Formula; Functional; Remark; Work of separation [J/m²]
2L-Li3TeO3(OH); ML-r2SCAN+rVV10; this method failed a lab check; 0.290